Estimated by a model fitted to DFT

Within estimated HSE06 hybrid DFT, a pair made of interstitial K and interstitial Co (K_{i}–Co_{i}) in zincblende indium monophosphide in F-43m is found to have a binding energy E_b (Co_{i} (q = +1) + K_{i} (q = +1) -> (Co_{i}-K_{i}) (q = +2), energy cost of separating the pair) of -0.18 eV. A pair made of Sc at the Hf position and Mn at the Hf position (Sc_{Hf}–Mn_{Hf}) in m-hafnium(IV) oxide was studied in estimated HSE06 hybrid DFT, where its binding energy E_b (Mn_{Hf} (q = +1) + Sc_{Hf} (q = 0) -> (Mn_{Hf}-Sc_{Hf}) (q = +1), energy cost of separating the pair) equals 0.56 eV. A pair made of interstitial Na and Zr at the La position (Na_{i}–Zr_{La}) in hexagonal lanthanum sesquioxide was studied in estimated HSE06 hybrid DFT, where its binding energy E_b (Zr_{La} (q = -1) + Na_{i} (q = 0) -> (Zr_{La}-Na_{i}) (q = -1), energy cost of separating the pair) equals 0.45 eV. Within ML-estimated HSE06 hybrid DFT, a pair made of Bi on a lattice site and Al on a lattice site (Bi_{C}–Al_{C}) in C (carbon) in Fd-3m is found to have a binding energy E_b (neutral pair from neutral constituents, energy cost of separating the pair) of 3.76 eV. Within estimated HSE06 hybrid DFT, a pair made of S at the O position and B at the La position (S_{O}–B_{La}) in rhombohedral lanthanum aluminium oxide is found to have a binding energy E_b (B_{La} (q = -2) + S_{O} (q = 0) -> (B_{La}-S_{O}) (q = -2), energy cost of separating the pair) of 1.46 eV. P on Zr's site next to Y on Zr's site in monoclinic ZrO2 in P21/c was studied in ML-HSE06 hybrid DFT, where its binding energy E_b (P_{Zr} (q = -3) + Y_{Zr} (q = -1) -> (P_{Zr}-Y_{Zr}) (q = -4), energy cost of separating the pair) equals -0.26 eV. Within ML-HSE06 hybrid DFT, a pair made of interstitial Ni and Be at the Si position (Ni_{i}–Be_{Si}) in 4H-carborundum in P63mc is found to have a binding energy E_b (neutral pair from neutral constituents, energy cost of separating the pair) of 3.19 eV. Within ML-HSE06 hybrid DFT, a pair made of a Zn vacancy and Be at the Zn position (V_{Zn}–Be_{Zn}) in wurtzite zinc monoxide is found to have a binding energy E_b (Be_{Zn} (q = 0) + V_{Zn} (q = -1) -> (Be_{Zn}-V_{Zn}) (q = -1), energy cost of separating the pair) of 0.46 eV. A pair made of Sb at the Ga position and Be at the Ga position (Sb_{Ga}–Be_{Ga}) in CuAu-I ordered InGaAs2 (an ordered alloy) was studied in ML-estimated HSE06 hybrid DFT, where its binding energy E_b (E_F at the CBM, energy cost of separating the pair) equals 0.52 eV. A pair made of Si at the O position and Hf at the In position (Si_{O}–Hf_{In}) in cubic diindium trioxide was studied in ML-predicted HSE06 hybrid DFT, where its binding energy E_b (Hf_{In} (q = +1) + Si_{O} (q = -1) -> (Hf_{In}-Si_{O}) (q = 0), energy cost of separating the pair) equals 0.34 eV. A pair made of Sn at the Mg position and N at the O position (Sn_{Mg}–N_{O}) in periclase (magnesium monoxide) was studied in estimated HSE06 hybrid DFT, where its binding energy E_b (neutral pair from neutral constituents, energy cost of separating the pair) equals 3.42 eV. A pair made of S at the N position and Ga at the N position (S_{N}–Ga_{N}) in hexagonal boron nitride was studied in ML-HSE06 hybrid DFT, where its binding energy E_b (Ga_{N} (q = +1) + S_{N} (q = +1) -> (Ga_{N}-S_{N}) (q = +2), energy cost of separating the pair) equals -0.4 eV.